Machine-learning estimates for known or invented materials (not simulated directly):

ML-r²SCAN run on cubic Ag4SSe4Te [No. 198], neutral silver vacancy defect, Ag-rich finished: ΔE_f = 0.8 eV
ML-r²SCAN run on BaAg2 [I4/mmm], Ag and Ba on each other's sites, charge: 0 finished: ΔE for site exchange of a nearby atom pair = 2.8 eV
ML-r2SCAN+rVV10 run on glassy 41.7Ga2O3–48.5ZnO–9.8In2O3 (mol%) (remark: a learned potential made the glass) finished: energy of formation from the elements = -1.8 eV atom⁻¹
ML-r2SCAN with HSE06 band edges run on triclinic Au2SiS3 [No. 2], gold vacancy defect, in the growth that favours it most (remark: further charges may be stable) finished: formation energy with the Fermi level at midgap = 0.1 eV